Compound & Space group & Case & Functional & Remark & Result \\
\hline
hafnium oxydifluoride & Cc & - & ML-r2SCAN+rVV10 & - & E$_{f}$ -3.90 eV/atom \\
ScTiGe & I4/mmm & Ti_Sc + Sc_Ti antisite pair, charge: 0 & ML-r²SCAN & - & ΔE for site exchange of a nearby atom pair 0.80 eV \\
tribarium tungstate & P2$_{1}$/c & (11$\bar{3}$) slab & ML-r²SCAN & - & E$_{surf}$ 0.73 J m⁻² \\
CaMg$_{2}$Sb$_{2}$ & P$\bar{3}$m1 & (20$\bar{2}$1) slab & ML-r²SCAN & - & E$_{surf}$ 0.59 J m⁻² \\
BaLa$_{2}$MnHPO$_{2}$F$_{2}$ & R3m & - & ML-r²SCAN & - & predicted band gap 1.37 eV \\
Mg$_{2}$AlCdCuS$_{5}$ & P2$_{1}$/c & - & ML-r²SCAN & - & isotopically pure average lattice thermal conductivity at 300 K (r2SCAN, BTE) 3.21 W m-1 K-1 \\
La$_{4}$RhTe$_{3}$ & P2/c & (11$\bar{1}$) slab & ML-r²SCAN & - & electron work function 3.02 eV \\
MnSc2Se4 & C2/m & Se on Mn's site, in the growth that favours it most & ML-r2SCAN+rVV10 with HSE06 band edges & further charges may be stable & defect formation energy at mid-gap 1.46 eV \\
Si$_{4}$Be & Pnma & - & ML-r²SCAN & - & predicted band gap 0.19 eV \\
NaPbBiS3 & P21/m & - & ML-r2SCANh & without LO-TO splitting & top zone-centre optical mode 256 cm⁻¹ \\
Mg$_{2}$CdSb$_{2}$ & P3m1 & - & ML-r²SCAN & - & effective mass (holes) 0.36 m₀ \\
zinc dichromate & C2/c & - & ML-r2SCAN+U & - & E$_{f}$ -1.65 eV/atom \\
PaVO$_{4}$ & Cmmm & (311) slab & ML-r²SCAN & - & E$_{surf}$ 1.04 J m⁻² \\
junction between CdTe and Hg$_{0.3125}$Cd$_{0.625}$Mg$_{0.0625}$Te on CdTe(001) & - & - & ML-HSE06 with spin–orbit coupling & this method failed a lab check & ΔE$_{v}$ (CdTe relative to Hg$_{0.3125}$Cd$_{0.625}$Mg$_{0.0625}$Te) -0.14 eV \\
Y5W2C7 & Cmmm & - & ML-r²SCAN & - & α$_{V}$/3 at 300 K 6.2 ×10⁻⁶ K⁻¹ \\
Sc$_{2}$PSe$_{2}$ & R$\bar{3}$m & - & ML-r2SCAN+rVV10 & - & E$_{f}$ -1.59 eV/atom \\
amorphous Ba60La15B14Y11 oxide & - & - & ML-r2SCAN+rVV10 & a learned potential made the glass & ΔE$_{f}$ -3.14 eV/atom \\
Sc$_{2}$Ni$_{3}$Ge$_{4}$Pt$_{3}$ & P6$_{3}$/mmc & scandium diffusing interstitially, path: the easiest & ML-r2SCAN on a learned potential's paths & - & E$_{m}$ 1.32 eV \\
Y$_{5}$Si$_{3}$(10$\bar{1}$0) [P6$_{3}$/mcm] covered by TaN(10$\bar{1}$1) [P$\bar{6}$2m], coincidence cell 2 & - & - & ML-r2SCAN+rVV10 & this method failed a lab check & interface separation energy 2.89 J m⁻² \\
Ti2P2ICl & Pmma & - & ML-HSE06 & - & predicted band gap 0.00 eV \\
copper cadmium germanium selenide & I$\bar{4}$2m & lithium on the cadmium site & ML-r2SCAN with HSE06 band edges & further charges may be stable & acceptor ionization energy (0/-) 0.03 eV \\
InZr3N5 & C2/m & Cr on In's site & an ML model of the study of a defect (r2SCAN, against HSE06's band edges, with one trapped carrier's self-interaction removed) & further charges may be stable & defect formation enthalpy at mid-gap E$_{F}$ under the growth conditions most favourable to the defect 0.47 eV \\
Nb$_{2}$C(0001) covered by Mg(0001) & - & - & ML-r2SCAN+rVV10 & this method failed a lab check & work of interfacial separation per unit area 2.78 J m⁻² \\
a-Hf$_{0.96}$Y$_{0.04}$O$_{1.98}$ & - & - & ML-r2SCAN with HSE06's shift & a learned potential made the glass; this method failed a lab check & predicted E$_{g}$ (Tauc) 5.47 eV \\